According to ML-r²SCAN, indium palladium germanide (InPd4Ge2) (space group R-3m, #166) has a ħω of the lowest plasmon of 13.8 eV.
According to ML-r²SCAN, RaYFe11AgPb2 (space group C2/m, #12) has a ħω of the lowest plasmon of 12.6 eV.
According to ML-r²SCAN, Nb2RhAg (space group P4/mmm) has a ħω of the lowest plasmon of 11.8 eV.
According to ML-r²SCAN, the Sr-Y-Zn-Ni compound SrY11Zn9Ni4 (space group Cmmm, #65) has a ħω of the lowest plasmon of 12.6 eV.
According to ML-r²SCAN, the Y-Ru-Al compound Y6Ru2Al (space group Immm, #71) has a ħω of the lowest plasmon of 12.6 eV.
According to ML-r²SCAN, the Sr-Fe-Ni compound SrFe2Ni3 (space group P6/mmm, #191) has a ħω of the lowest plasmon of 9.0 eV.
At the ML-r²SCAN level, the Fe-Ga-Sn compound FeGa2Sn (space group P4/nmm, #129) shows a ħω of the lowest plasmon of 15.0 eV.
At the ML-r²SCAN level, palladium gold antimonide (Pd2AuSb) (space group P4_2/mmc, #131) shows a ħω of the lowest plasmon of 13.2 eV.
At the ML-r²SCAN level, lanthanum aluminum germanide (La2Al2Ge3) (space group C2/m, #12) shows a ħω of the lowest plasmon of 13.9 eV.
At the ML-r²SCAN level, the La-Rh-Ba compound La2RhBa6 (space group P-3m1, #164) shows a ħω of the lowest plasmon of 6.8 eV.
At the ML-r²SCAN level, La6Mn2Ag2IrPd (space group Pmn21) shows a ħω of the lowest plasmon of 11.1 eV.
At the ML-r²SCAN+rVV10 level, the Zn-Au-Pt compound Zn3Au2Pt4 (space group C2/m, #12) shows a ħω of the lowest plasmon of 18.9 eV.
According to ML-r²SCAN, scandium gallium nitride (Sc10Ga6N) (space group P-31m, #162) has a ħω of the lowest plasmon of 14.1 eV.
At the ML-r²SCAN level, BaY7CrGe7N2 (space group P6_3/mmc, #194) shows a ħω of the lowest plasmon of 14.4 eV.
At the ML-r²SCAN level, RhNi2Ga (space group Cmcm) shows a ħω of the lowest plasmon of 17.7 eV.
At the ML-r²SCAN level, the Mg-Zn-Fe-Cu compound Mg3Zn9FeCu5 (space group P4/mmm, #123) shows a ħω of the lowest plasmon of 12.9 eV.
At the ML-r²SCAN level, barium indium germanide (BaIn2Ge) (space group P2_1/m, #11) shows a ħω of the lowest plasmon of 10.8 eV.
At the ML-r²SCAN level, PdScS2 (space group P3m1) shows a ħω of the lowest plasmon of 4.8 eV.
According to ML-r²SCAN, ScTi6Al4Zn4Au7 (space group P4/mbm, #127) has a ħω of the lowest plasmon of 13.8 eV.
At the ML-r²SCAN level, hafnium tantalum chromium silicide (Hf3Ta3Cr2Si6) (space group Cm, #8) shows a ħω of the lowest plasmon of 20.1 eV.
According to ML-r²SCAN, barium rhodium zinc antimonide (BaRh6ZnSb3) (space group P-6m2, #187) has a ħω of the lowest plasmon of 15.1 eV.
According to ML-r²SCAN, Ag5TePd21Se7 (space group Fmmm, #69) has a ħω of the lowest plasmon of 15.5 eV.
At the ML-r²SCAN level, the La-Ir-Pd compound La3Ir2Pd4 (space group C2/m, #12) shows a ħω of the lowest plasmon of 10.3 eV.
According to ML-r²SCAN, Pr6Zn5Si (space group P2) has a ħω of the lowest plasmon of 12.3 eV.
According to ML-r²SCAN, ZnPt4 (space group R-3m) has a ħω of the lowest plasmon of 23.7 eV.
According to ML-r²SCAN, hafnium zirconium palladium silicide (Hf2ZrPd4Si4) (space group Immm, #71) has a ħω of the lowest plasmon of 18.6 eV.
At the ML-r²SCAN level, La2NiAl (space group P21/m) shows a ħω of the lowest plasmon of 11.9 eV.
According to ML-r²SCAN, Li2HfZrNbAg6Pt (space group P4mm, #99) has a ħω of the lowest plasmon of 11.2 eV.
At the ML-r²SCAN level, Zr3Ir2MnGa3 (space group P-62m) shows a ħω of the lowest plasmon of 16.5 eV.
According to ML-r²SCAN, Ca2Ni2Si (space group Immm) has a ħω of the lowest plasmon of 12.7 eV.
At the ML-r²SCAN level, SnGeRu5Rh5 (space group C2/m) shows a ħω of the lowest plasmon of 19.6 eV.
At the ML-r²SCAN level, CaMg3Nb5 (space group C2/m) shows a ħω of the lowest plasmon of 14.4 eV.